Learned estimates of DFT results for known or invented materials (not calculations)

RbIO4 (space group I41/a), Cl on O's site
functional: ML-r²SCAN with HSE06 band edges
remark: further charges may be stable
trap level Et − Ev (+1/0): 2.49 eV

K2B2Sb4CO16 (space group Cm, no. 8), Vac_O
functional: ML-r²SCAN with HSE06 band edges
remark: further charges may be stable
trap level Et − Ev (+1/0): 2.54 eV

elemental silicon (Si) (space group Fd-3m, no. 227), H_i
functional: ML-r²SCAN with HSE06 band edges
remark: further charges may be stable
trap level Et − Ev (+1/0): 0.76 eV

CuBS2 (space group P-42m, no. 111), Vac_Cu
functional: ML-DD-RSH-CAM
remark: further charges may be stable
trap level Et − Ev (+1/0): 0.01 eV

MgWN2 (space group P-6m2, no. 187), Mg_i
functional: ML-DD-RSH-CAM
remark: further charges may be stable
trap level Et − Ev (+1/0): 1.47 eV

BiNb7O19 (space group P-6c2, no. 188), Vac_O
functional: ML-r²SCAN with HSE06 band edges
remark: further charges may be stable
trap level Et − Ev (+1/0): 3.35 eV

MgCdCu4Sn2Te4S4 (space group P1, no. 1), Br_S
functional: ML-r²SCAN with HSE06 band edges
remark: further charges may be stable
trap level Et − Ev (+1/0): 0.86 eV

Nd3Au3Sb4 (space group I-43d, no. 220), Vac_Nd
functional: ML-HSE06
remark: further charges may be stable; 4f levels left out
trap level Et − Ev (+1/0): 0.23 eV

ZnMo2O7 (space group P21, no. 4), Al_Zn
functional: ML-r²SCAN with HSE06 band edges
remark: further charges may be stable
trap level Et − Ev (+1/0): 3.70 eV

La4VNi3O16 (space group P3112), O vacancy
functional: ML-DD-RSH-CAM
remark: further charges may be stable
trap level Et − Ev (+1/0): 1.87 eV

Cu2HgSiTe2Se2 (space group C2, no. 5), Ga_Si
functional: ML-HSE06
remark: further charges may be stable
trap level Et − Ev (+1/0): 0.01 eV

zinc tin trioxide (ZnSnO3) (space group R-3, no. 148), N_O
functional: ML-r²SCAN with HSE06 band edges
remark: further charges may be stable
trap level Et − Ev (+1/0): 1.09 eV

Cu2CdGeTe2Se2 (space group C2, no. 5), Fe_Cu
functional: ML-r²SCAN+rVV10 with HSE06 band edges
remark: further charges may be stable
trap level Et − Ev (+1/0): 0.64 eV

AgBS2 (space group Pna21, no. 33), F_S
functional: ML-HSE06
remark: further charges may be stable
trap level Et − Ev (+1/0): 2.26 eV

V2O3(SeO3)2 (space group P21/c, no. 14), Ti_V
functional: ML-r²SCAN+rVV10 with HSE06 band edges
remark: further charges may be stable
trap level Et − Ev (+1/0): 1.03 eV

ordered GaSb0.75As0.25 (space group P-43m, no. 215), H_i
functional: ML-DD-RSH-CAM
remark: further charges may be stable
trap level Et − Ev (+1/0): 0.47 eV

Rb2SrO2 (space group Pbcn, no. 60), Rb_i
functional: ML-r²SCAN with HSE06 band edges
remark: further charges may be stable
trap level Et − Ev (+1/0): 3.19 eV

Bi14Mo5O36 (space group C2), interstitial H
functional: ML-HSE06
remark: further charges may be stable
trap level Et − Ev (+1/0): 2.78 eV

Sr2W3O10 (space group C2/m), Li on Sr's site
functional: ML-HSE06
remark: further charges may be stable
trap level Et − Ev (+1/0): 0.25 eV

ordered Sc2Se0.5S2.5 (space group C2/m, no. 12), Zr_Sc
functional: ML-HSE06
remark: further charges may be stable
trap level Et − Ev (+1/0): 0.92 eV

silicon(IV) selenide (SiSe2) (space group Ibam, no. 72), Br_Se
functional: ML-HSE06
remark: further charges may be stable
trap level Et − Ev (+1/0): 1.58 eV

silver gallium diselenide (AgGaSe2) (space group Pna21, no. 33), Se_i
functional: ML-HSE06
remark: further charges may be stable
trap level Et − Ev (+1/0): 0.30 eV

S6H3Cl2OTl (space group P21/c, no. 14), Vac_O
functional: ML-HSE06
remark: further charges may be stable
trap level Et − Ev (+1/0): 0.42 eV

hexaboron monoxide (B6O) (space group R-3m, no. 166), H_i
functional: ML-r²SCAN with HSE06 band edges
remark: further charges may be stable
trap level Et − Ev (+1/0): 2.63 eV

MgMn5Se6 (space group C2/m, no. 12), Mg_Se
functional: ML-HSE06
remark: further charges may be stable
trap level Et − Ev (+1/0): 1.49 eV

Sr3Si2As4 (space group C2/c, no. 15), S_As
functional: ML-DD-RSH-CAM
remark: further charges may be stable
trap level Et − Ev (+1/0): 1.57 eV

copper(II) pyrovanadate (Cu2V2O7) (space group C2/m, no. 12), Mo_V
functional: ML-HSE06
remark: further charges may be stable
trap level Et − Ev (+1/0): 2.53 eV

PtCuO2 (space group C2/m), C on O's site
functional: ML-HSE06
remark: further charges may be stable
trap level Et − Ev (+1/0): 0.29 eV

SbB7O12 (space group P1), N on O's site
functional: ML-DD-RSH-CAM
remark: further charges may be stable
trap level Et − Ev (+1/0): 1.76 eV

3C-aluminium nitride, Vac_N
functional: ML-DD-RSH-CAM
remark: further charges may be stable
trap level Et − Ev (+1/0): 4.86 eV

cubic perovskite strontium metasilicate, Ca_Sr
functional: ML-HSE06
remark: further charges may be stable
trap level Et − Ev (+1/0): 0.25 eV

Tl2GaAlO4 (space group P-3m1), F on O's site
functional: ML-r²SCAN with HSE06 band edges
remark: further charges may be stable
trap level Et − Ev (+1/0): 1.48 eV